# A fitted model's guesses for known or invented materials (not calculations)

We ran ML-r2SCAN+U on a neutral Sr-site vacancy in Nb1 O6 Sr2 W1 in Fm-3m (Sr-rich) and found that its change in net magnetisation is 0.0 Bohr magnetons. We ran ML-r2SCAN shifted to the HSE06 gap on Ge3 Ir4 La1 P9 in R3 and found that its refractive index at 589 nm for light polarized along c is 4.7. We ran ML-r2SCAN on Sc3Cr3Al8 in C2/m and found that its ρ × λ (best axis) is 25 ×10⁻¹⁶ Ω m². We ran ML-r2SCAN on Al2 Ho1 Ni12 Zr2 in R3m and found that its transverse acoustic velocity is 3.1 km/s. We ran ML-r2SCAN on Ga2 Hg1 Te4 in I-4 and found that its cell volume per atom is 32 Å³/atom. When Mg2InCu2 in P-3m1 is calculated with ML-r2SCAN+rVV10, the Im ε_inter at ħω = 0.75 eV is 20. When La4 P2 Sc4 Se3 Te3 in Cmmm is calculated with ML-r2SCAN+rVV10 (remark: probably metallic, and in good metals electrons carry most of the heat), the glass limit of κ_lat is 0.64 W m⁻¹ K⁻¹. We ran ML-r2SCAN+rVV10 on Cs1 La1 Sb2 in P4/nmm and found that its visible transmittance T_vis at a film thickness of 10 nm is 57 %. We ran ML-r2SCAN on Ni1 O6 S2 Sn1 in P21/c and found that its magnetization M is 0.00 μB per atom. We ran ML-r2SCAN on Ga3 Pt2 Sr3 in Cmcm (remark: probably metallic, and in good metals electrons carry most of the heat) and found that its glass limit of κ_lat is 0.43 W m⁻¹ K⁻¹. We ran ML-r2SCAN on Cu2 La2 Pd1 in C2/m and found that its Im(ε) at 633 nm is 12. When Zr2InS in Cmmm is calculated with ML-r2SCAN, the Im(ε) at 633 nm is 21. When Ge1 O4 Pb2 in Pnma is calculated with ML-PBE0, of the electrons alone, at long wavelengths, the refractive index (RI) is 2.0. We ran ML-r2SCAN shifted to the HSE06 gap on Fe5 Sb5 Ta3 in C2 and found that its estimated absorption onset energy minus bandgap is 0.30 eV. When Mn1 O4 Ti1 in P2/c (T/K = 300) is calculated with ML-r2SCAN+U, the κ_lat is 13 W m⁻¹ K⁻¹. When Nd2 O7 Tc2 in P3m1 is calculated with ML-r2SCAN+U and HSE06, the lattice contribution to the static dielectric constant is 18. When C14H10MnN6O4 in Cc is calculated with ML-r2SCAN+rVV10 shifted to the HSE06 gap, the ideal solar cell efficiency η (thickness L = 0.5 μm, direct absorption) is 1 %. When F5 Li1 Th1 in I41/a is calculated with ML-r2SCAN, the elastic stiffness C13 is 59 GPa. We ran ML-r2SCAN with HSE06 band edges on Ti on Ge's site in Dy3CuGeSe7 in P63 (remark: further charges may be stable; 4f levels left out) and found that its acceptor level (1−/0) below Ec is 0.5 eV. When Be6AlV4CrC7 in R3m is calculated with ML-r2SCAN, the abs. cross section per particle volume (small sphere in water, 700–1350 nm) is 4.8 μm²/μm³. When Cd1 O6 Sb1 Ta1 in P-31c is calculated with ML-r2SCAN, the estimated direct band gap deformation potential ∂Eg,dir/∂ln V is -3.8 eV. When Fe4 Si2 Y1 in Pnnm is calculated with ML-r2SCAN, the ρ × λ (best axis) is 16 ×10⁻¹⁶ Ω m². We ran ML-r2SCAN+rVV10 and r2SCAN on Ag2 Ca1 S3 Se1 Si1 in P1 and found that its maximum clamped-film piezoelectric constant e31,f is 0.8 C/m2. We ran ML-r2SCAN+rVV10 shifted to the HSE06 gap on Br6 Cd1 In1 Rb1 in P312 and found that its RI at 589 nm (polarization ⊥ c) is 1.9. We ran ML-r2SCAN on Cl2 F4 Na2 Zr1 in C2/m and found that its cell volume per atom is 19 Å³/atom. We ran ML-r2SCAN on Fe2 In4 Mg1 Sr1 in P3m1 and found that its Im ε_inter at ħω = 5 eV is 5.1. When C1 S3 Sc8 Se4 in R-3m is calculated with ML-r2SCAN, the abs. cross section per particle volume (small sphere in water, 400–700 nm) is 21 μm²/μm³. We ran ML-r2SCAN+U and HSE06 on Fe1 Ni1 O12 Ta4 in Cmmm and found that its lattice contribution to the static dielectric constant is 30. We ran ML-r2SCAN+rVV10 on Cs6 Hf2 Mn4 S27 in P212121 and found that its conduction-band effective mass along c is 8 m0. We ran ML-r2SCAN on Mg2Rh5GaBi2 in C2/m and found that its abs. cross section per particle volume (small sphere in water, 700–1350 nm) is 5.2 μm²/μm³. We ran ML-HSE06 + SOC on an AlxGa1−xAs (x = 0.75)/InxAl1−xP (x = 0.875) heterostructure, (001) orientation, at the in-plane lattice constant of Al0.4375Ga0.5625P and found that its estimated energy gap of the second layer is 1.5 eV.